A fitted model's guesses for real and hypothetical materials (not simulated directly).

amorphous Sb12Si5Te54Se29 | ML-r2SCAN+rVV10 (remark: a learned potential made the glass) | density: 5.3 g cm⁻³
amorphous silicon lanthanum boron oxide (La/(Si+La+B) = 0.21, B/(Si+La+B) = 0.15) | ML-r2SCAN+rVV10 (remark: a learned potential made the glass) | density: 3.2 g cm⁻³
amorphous Hf64Zr36 oxynitride with 46% N | ML-r2SCAN+rVV10 (remark: a learned potential made the glass) | density: 8.4 g cm⁻³
amorphous As-Se-Te (42 at.% Se and 9 at.% Te, balance As) | ML-r2SCAN+rVV10 (remark: a learned potential made the glass) | density: 4.6 g cm⁻³
amorphous strontium phosphorus titanium oxide (P/(Sr+P+Ti) = 0.29, Ti/(Sr+P+Ti) = 0.09) | ML-r2SCAN+rVV10 (remark: a learned potential made the glass) | density: 4.0 g cm⁻³
amorphous silicon tantalum oxide (Ta/(Si+Ta) = 0.48) | ML-r2SCAN+rVV10 (remark: a learned potential made the glass) | density: 4.8 g cm⁻³
Ta-B-Ga glass (33 at.% B and 6 at.% Ga, balance Ta) | ML-r2SCAN (remark: a learned potential made the glass) | density: 14.0 g cm⁻³
amorphous Ge-Sb-Te (39 at.% Sb and 18 at.% Te, balance Ge) | ML-r2SCAN+rVV10 (remark: a learned potential made the glass) | density: 5.7 g cm⁻³
amorphous Te-Se-Sn (26 at.% Se and 4 at.% Sn, balance Te) | ML-r2SCAN+rVV10 (remark: a learned potential made the glass) | density: 5.5 g cm⁻³
amorphous Si-Zr-Ta (28 at.% Zr and 9 at.% Ta, balance Si) | ML-r2SCAN (remark: a learned potential made the glass) | density: 6.0 g cm⁻³
Fe-Co-Ca glass (32 at.% Co and 31 at.% Ca, balance Fe) | ML-r2SCAN (remark: a learned potential made the glass) | density: 4.7 g cm⁻³
amorphous zinc phosphorus tin gallium oxide (P/(Zn+P+Sn+Ga) = 0.29, Sn/(Zn+P+Sn+Ga) = 0.23, Ga/(Zn+P+Sn+Ga) = 0.08) | ML-r2SCAN+rVV10 (remark: a learned potential made the glass) | density: 4.8 g cm⁻³
amorphous B-Al-O (cation ratio B:Al = 79:21) | ML-r2SCAN+rVV10 (remark: a learned potential made the glass) | density: 2.0 g cm⁻³
amorphous Ge-Sb-Se-Te (27 at.% Sb, 24 at.% Se and 15 at.% Te, balance Ge) | ML-r2SCAN+rVV10 (remark: a learned potential made the glass) | density: 5.4 g cm⁻³
amorphous Ge27In9Se64 | ML-r2SCAN+rVV10 (remark: a learned potential made the glass) | density: 4.5 g cm⁻³
amorphous AlSiHfON (21.5 at.% Al, 10.4 at.% Si, 9.5 at.% Hf, 31.6 at.% O and 26.9 at.% N) | ML-r2SCAN+rVV10 (remark: a learned potential made the glass) | density: 5.0 g cm⁻³
amorphous Ge-In-Sb-Ag (15 at.% In, 7 at.% Sb and 3 at.% Ag, balance Ge) | ML-r2SCAN+rVV10 (remark: a learned potential made the glass) | density: 5.8 g cm⁻³
Co-B-Ta glass (13 at.% B and 5 at.% Ta, balance Co) | ML-r2SCAN (remark: a learned potential made the glass) | density: 9.3 g cm⁻³
amorphous Ge-S-Se (34 at.% S and 28 at.% Se, balance Ge) | ML-r2SCAN+rVV10 (remark: a learned potential made the glass) | density: 3.7 g cm⁻³
Zr-Cu-Si-Al glass (38 at.% Cu, 9 at.% Si and 6 at.% Al, balance Zr) | ML-r2SCAN (remark: a learned potential made the glass) | density: 6.8 g cm⁻³
Co-Zr-B-Ta glass (30 at.% Zr, 14 at.% B and 12 at.% Ta, balance Co) | ML-r2SCAN (remark: a learned potential made the glass) | density: 8.9 g cm⁻³
amorphous Ca69Ti20La11 | ML-r2SCAN (remark: a learned potential made the glass) | density: 2.3 g cm⁻³
amorphous indium silicon hafnium oxide (Si/(In+Si+Hf) = 0.38, Hf/(In+Si+Hf) = 0.15) | ML-r2SCAN+rVV10 (remark: a learned potential made the glass) | density: 5.5 g cm⁻³
amorphous HfZrON (21.8 at.% Hf, 15.8 at.% Zr, 36.8 at.% O and 25.6 at.% N) | ML-r2SCAN+rVV10 (remark: a learned potential made the glass) | density: 8.1 g cm⁻³
Mo-B-Si glass (34 at.% B and 4 at.% Si, balance Mo) | ML-r2SCAN (remark: a learned potential made the glass) | density: 8.6 g cm⁻³
amorphous Sb59La32Zn9 oxide | ML-r2SCAN+rVV10 (remark: a learned potential made the glass) | density: 5.9 g cm⁻³
amorphous SiAlON (21.2 at.% Si, 15.4 at.% Al, 58.9 at.% O and 4.4 at.% N) | ML-r2SCAN+rVV10 (remark: a learned potential made the glass) | density: 2.6 g cm⁻³
amorphous SiAlYON (30.5 at.% Si, 5.4 at.% Al, 2.7 at.% Y, 38.1 at.% O and 23.3 at.% N) | ML-r2SCAN+rVV10 (remark: a learned potential made the glass) | density: 2.9 g cm⁻³
amorphous Ta68Pb32 oxide | ML-r2SCAN+rVV10 (remark: a learned potential made the glass) | density: 7.9 g cm⁻³
amorphous Ta73Mg27 oxide | ML-r2SCAN+rVV10 (remark: a learned potential made the glass) | density: 7.1 g cm⁻³
amorphous Ge-Si-O (cation ratio Ge:Si = 84:16) | ML-r2SCAN+rVV10 (remark: a learned potential made the glass) | density: 3.4 g cm⁻³
Fe-B-Co glass (27 at.% B and 21 at.% Co, balance Fe) | ML-r2SCAN (remark: a learned potential made the glass) | density: 7.5 g cm⁻³